Crystal, Symmetry, System, Theory, Result
TeVO3, "P4mm, no. 99", calculated at 300 K, ML-r²SCAN+U, isotope-pure lattice thermal conductivity (LTC) 9 W m-1 K-1
LiSrZnAlO4, I-4, at 300 K, ML-r2SCAN meta-GGA, isotope-pure lattice thermal conductivity (LTC) 4 W m-1 K-1
Ag2GeSe2S, Cmc21, -, ML-r2SCAN meta-GGA, "κL (avg., isotopically pure, 300 K, r2SCAN-BTE) 0.4 W m-1 K-1"
Pb2PtO4, Pbam, -, ML-r2SCAN meta-GGA, "κL (avg., isotopically pure, 300 K, r2SCAN-BTE) 3.1 W m-1 K-1"